Estimated by a model fitted to DFT

Calculations on Imm2 Cu2GeTe3(101) on I4/mcm Co2B(110) with ML-predicted r²SCAN+rVV10 yield a work of interfacial separation of 3.03 J/m^2.
With ML-predicted r²SCAN+rVV10, we obtain for tin (110) [I41/amd] deposited on Nb6C5 (11-1) [C2/m] a work of interfacial separation of 2.6 J/m^2.
Calculations on potassium antimonide (10-10) [P63/mmc] deposited on SrMg2N2 (0001) [P-3m1] with ML-predicted r²SCAN+rVV10 yield a work of interfacial separation of 0.38 J/m^2.
With ML-predicted r²SCAN+rVV10, we obtain for cadmium sulfide (100) [F-43m] deposited on neodymium oxychloride (001) [P4/nmm] a work of interfacial separation of 0.51 J/m^2.